Estimates for ideal, clean interfaces

surrogate r2SCAN+rVV10 predicts that tetragonal Nb₃B₂ (100) on top of hexagonal Mg (0001) has a work of separation W_sep of 2.35 J/m2.
surrogate r2SCAN+rVV10 predicts that cubic BeSe (110) on top of orthorhombic GaO₂H (100) has a work of separation W_sep of 0.2 J/m2.
surrogate r2SCAN+rVV10 predicts that cubic TbHg (110) on top of tetragonal Sn (100) has a work of separation W_sep of 1.75 J/m2.
surrogate r2SCAN+rVV10 predicts that tetragonal MgTa₂O₆ (100) on top of rhombohedral BaSiF₆ (112̄0) has a work of separation W_sep of 0.53 J/m2.
surrogate r2SCAN+rVV10 predicts that cubic YNi₂ (100) on top of rhombohedral CaMgC₂O₆ (101̄4) (remark: this method failed a lab check: work of separation) has a work of separation W_sep of 0.91 J/m2.
surrogate r2SCAN+rVV10 predicts that rhombohedral Al₄C₃ (0001) on top of tetragonal YPO₄ (110) has a work of separation W_sep of 1 J/m2.
surrogate r2SCAN+rVV10 predicts that hexagonal Os (0001) on top of rhombohedral MgB₉N (0001) (remark: this method failed a lab check: work of separation) has a work of separation W_sep of 5.09 J/m2.
surrogate r2SCAN+rVV10 gives trigonal BaMg₂Bi₂ (101̄1) on top of orthorhombic NdScO₃ (001) a work of separation W_sep of 0.97 J/m2.
surrogate r2SCAN+rVV10 gives cubic TiRu (111) on top of hexagonal Pt₂B (0001) a work of separation W_sep of 4.1 J/m2.
surrogate r2SCAN+rVV10 predicts that orthorhombic FeAl₆ (100) on top of cubic Cr₃Si (110) has a work of separation W_sep of 4.71 J/m2.
surrogate r2SCAN+rVV10 predicts that cubic ErSb (100) on top of cubic V₃Ge (100) has a work of separation W_sep of 2.07 J/m2.
surrogate r2SCAN+rVV10 gives the Pb (001)/TiN (110) interface (remark: this method has passed no lab check, and failed one on pairs that react) a work of separation W_sep of 1.32 J/m2.
surrogate r2SCAN+rVV10 predicts that monoclinic Nb₂Se₃ (101̄) on top of tetragonal WB (001) has a work of separation W_sep of 1.06 J/m2.
surrogate r2SCAN+rVV10 gives Pm-3m CoGa(110) on Im-3m Mo(111) a work of separation W_sep of 3.87 J/m2.
surrogate r2SCAN+rVV10 gives trigonal GaPO₄ (101̄2) on top of cubic SrCl₂ (110) a work of separation W_sep of 1.18 J/m2.
surrogate r2SCAN+rVV10 gives trigonal CaMg₂N₂ (0001) on top of rhombohedral RbDyO₂ (0001) a work of separation W_sep of 0.26 J/m2.
surrogate r2SCAN+rVV10 predicts that hexagonal WC (101̄0) on top of tetragonal TiAlN₂ (110) [rock salt (100)] has a work of separation W_sep of 3.28 J/m2.
surrogate r2SCAN+rVV10 gives orthorhombic BaAu₂P₄ (001) on top of trigonal BeF₂ (101̄0) a work of separation W_sep of 0.68 J/m2.
surrogate r2SCAN+rVV10 predicts that orthorhombic Ti₆Ge₅ (010) on top of cubic Li (100) has a work of separation W_sep of 1.88 J/m2.
surrogate r2SCAN+rVV10 gives orthorhombic V₃B₄ (001) on top of orthorhombic Cu₃Sn (001) a work of separation W_sep of 3.24 J/m2.
surrogate r2SCAN+rVV10 predicts that rhombohedral Ti₅Al₂C₃ (0001) on top of hexagonal Zr₂N₂S (0001) (remark: this method failed a lab check: work of separation) has a work of separation W_sep of 3.48 J/m2.
surrogate r2SCAN+rVV10 predicts that rhombohedral Ni₃S₂ (101̄1) on top of hexagonal HfB₂ (0001) has a work of separation W_sep of 3.93 J/m2.
surrogate r2SCAN+rVV10 gives hexagonal HfB₂ (0001) on top of tetragonal CaHBr (001) (remark: this method failed a lab check: work of separation) a work of separation W_sep of 0.43 J/m2.
surrogate r2SCAN+rVV10 predicts that Fm-3m Mg2Ge(110) on I4mm BaSrTi2O6(100) [perovskite (110)] has a work of separation W_sep of 1.56 J/m2.